Estimated by a model fitted to DFT

estimated HSE gives N on O's site next to P on Zr's site in monoclinic ZrO2 (P21/c) (remark: shallow levels aren't counted) a transition level below conduction band (0/-2) of 0.74 eV.
estimated r²SCAN predicts that Ru_i migration in monoclinic HfO2 (P2_1/c, no. 14) (q=+4) has a migration barrier of 3.19 eV.
ML-HSE predicts that the N_O–Cd_Si pair in low quartz (SiO2) (remark: shallow levels aren't counted) has a transition level above valence band (+1/0) of 1.92 eV.
ML-predicted HSE predicts that the In_Ga–Cd_Ga pair in zinc-blende GaP has a binding energy (positive if they attract) (Cd_Ga(-1) + In_Ga(0) → Cd_Ga–In_Ga(-1)) of -0.01 eV.
ML-HSE predicts that Be on Si's site next to W on Si's site in 4H-SiC (P63mc) (remark: shallow levels aren't counted) has a transition level above valence band (-1/-2) of 2.9 eV.
surrogate HSE gives the Cl_i–Cl_O pair in bixbyite Sc2O3 (remark: shallow levels aren't counted) a transition level below conduction band (0/-1) of 0.28 eV.
ML-estimated r²SCAN gives the vanadium–vacancy pair moving on the Si sublattice in diamond-cubic Si (Fd-3m, no. 227) (q=+2) a migration barrier of 1.9 eV.
ML-predicted HSE predicts that the Ti_C–Al_C pair in cubic diamond (C) has a binding energy (positive if they attract) (between neutral defects) of 1.54 eV.
ML-r²SCAN predicts that the B–vacancy pair moving on the Ca sublattice in fluorite-type CaF2 (Fm-3m, no. 225) (q=-1) has a migration barrier of 1.64 eV.
ML-predicted HSE gives the Re_Mg–Al_Mg pair in MgO (Fm-3m, no. 225) a binding energy (positive if they attract) (Al_Mg(+1) + Re_Mg(-1) + 2 e⁻ → Al_Mg–Re_Mg(-2)) of 0.84 eV.
ML-r²SCAN gives Mo_i migration in orthorhombic Si2N2O (Cmc2_1, no. 36) (q=+1) a migration barrier of 0.75 eV.
ML-estimated HSE predicts that interstitial Ga next to interstitial Ga in wurtzite GaN (P63mc) has a binding energy (positive if they attract) (Ga_i(+1) + Ga_i(+1) + e⁻ → Ga_i–Ga_i(+1)) of 1 eV.
ML-predicted HSE gives N on As's site next to interstitial Na in zinc-blende GaAs (F-43m) (remark: shallow levels aren't counted) a transition level above valence band (+1/-1) of 1.22 eV.
surrogate HSE gives P migration by the interstitial mechanism in SiGe (F-43m) (ordered zinc-blende, charge +3) a migration barrier of 1.18 eV.
ML-estimated HSE gives the Te_Ge–As_Ge pair in diamond-cubic Ge a binding energy (positive if they attract) (As_Ge(+1) + Te_Ge(+2) + 2 e⁻ → As_Ge–Te_Ge(+1)) of 0.29 eV.
ML-estimated HSE predicts that the Na_i–Co_i pair in α-Al2O3 (R-3c, no. 167) (remark: shallow levels aren't counted) has a transition level above valence band (+4/+3) of 0.64 eV.
ML-HSE gives interstitial Mn next to interstitial Mn in 2H-WSe2 (P63/mmc) a binding energy (positive if they attract) (Mn_i(+1) + Mn_i(+1) → Mn_i–Mn_i(+2)) of 0.47 eV.
ML-predicted HSE gives the Si_N–Ga_Si pair in beta-Si3N4 a binding energy (positive if they attract) (Ga_Si(0) + Si_N(+2) → Ga_Si–Si_N(+2)) of 3.4 eV.
estimated HSE predicts that the Na_i–Cu_i pair in beta-Ga2O3 (C2/m, no. 12) has a binding energy (positive if they attract) (Fermi level at the host's own trapped hole's level) of -0.57 eV.
estimated HSE predicts that the Si_La–Li_La pair in hexagonal La2O3 (P-3m1, no. 164) has a binding energy (positive if they attract) (Li_La(-2) + Si_La(-1) → Li_La–Si_La(-3)) of 0.23 eV.
ML-estimated HSE predicts that Al on Sn's site next to Hf on Sn's site in α-SnO (P4/nmm) has a binding energy (positive if they attract) (Al_Sn(0) + Hf_Sn(0) → Al_Sn–Hf_Sn(0)) of 0.04 eV.
estimated HSE predicts that Be on B's site next to interstitial F in BN (F-43m) has a binding energy (positive if they attract) (Be_B(-1) + F_i(0) → Be_B–F_i(-1)) of 0.65 eV.
ML-predicted HSE gives Fe on Si's site next to Si on Hf's site in HfSiO4 (I41/amd) a binding energy (positive if they attract) (between neutral defects) of 0.85 eV.
surrogate r²SCAN gives the Fe–vacancy pair moving on the Ti sublattice in rock-salt TiC (Fm-3m, no. 225) a migration barrier of 5.07 eV.
ML-HSE gives the B_Al–As_N pair in wurtzite AlN a binding energy (positive if they attract) (Fermi level at the valence band's top) of 1.94 eV.
ML-predicted HSE predicts that the Ni_La–Mg_Al pair in rhombohedral LaAlO3 (remark: shallow levels aren't counted) has a transition level above valence band (-2/-3) of 4.46 eV.
surrogate HSE predicts that vanadium at an interstitial site neighboring Al at the In position in bixbyite In2O3 has a binding energy (positive if they attract) (Al_In(0) + vanadium_i(+2) → Al_In–vanadium_i(+2)) of 0.5 eV.
ML-predicted r²SCAN gives the Ga–vacancy pair moving on the Zr sublattice in rock-salt ZrN (Fm-3m, no. 225) a migration barrier of 3.69 eV.
ML-HSE gives Li on Zr's site next to P on Hf's site in HfZrO4 (Pc) (an ordered alloy) a binding energy (positive if they attract) (Li_Zr(-3) + P_Hf(-1) → Li_Zr–P_Hf(-4)) of 0.14 eV.
estimated HSE predicts that P on Ga's site next to a vacancy of In in InGaZnO4 (P2/m) (an ordered alloy) has a binding energy (positive if they attract) (P_Ga(+2) + v_In(-2) → P_Ga–v_In(0)) of 1.65 eV.
ML-estimated HSE predicts that P_i migration in bixbyite Y2O3 (Ia-3, no. 206) (q=+3) has a migration barrier of 1.98 eV.
surrogate HSE gives the N_i–Na_Ge pair in rutile GeO2 a binding energy (positive if they attract) (Fermi level at the conduction band's bottom) of -0.67 eV.